Neither calculated nor measured, every value below is a machine-learned model's estimate of what the named method would find. Some random noise has been added.

Note on Na substituting for Ti next to the Be-on-Ti substitution in rutile TiO2: pairing energy (isolated neutral defects minus neutral pair, positive if bound) with ML-predicted HSE06 is -1.4 eV.
System: Al at an interstitial site paired with a single B interstitial at nearest-neighbour distance in zircon, ZrSiO4 (remark: all defects neutral); functional: ML-predicted HSE06; binding energy: about -0.6 eV.
The ML-predicted HSE06 functional places the binding energy (separated minus paired, all defects neutral) for the C-on-O substitution in the first coordination shell of one Se atom in place of a host O atom in ZnO (P63mc) at 0.4 eV.
ML-predicted HSE06 puts the binding energy (neutral pair relative to its separate neutral parts, positive if bound) for a complex of a single Sr atom replacing Ti and an extra Zn atom between lattice sites at nearest-neighbour separation in anatase TiO2 at 4.4 eV.
Result for Al on the C sublattice as a nearest neighbour of the Br-on-C substitution in diamond (remark: all defects neutral), ML-predicted HSE06 level, pair binding energy: 6.6 eV.
Note on the nearest-neighbour configuration of one Cl atom in an interstitial position and the Zr_i defect in ZnSe: neutral binding energy (referenced to the two isolated neutral defects, positive if pairing is favoured) with ML-predicted HSE06 is about 2.9 eV.
Based on ML-predicted HSE06, the complex binding energy (sum of the two neutral formation energies minus that of the neutral pair) for Au on the In sublattice and the Bi-on-O substitution in adjacent positions in the In2O3 lattice is estimated at 2.5 eV.
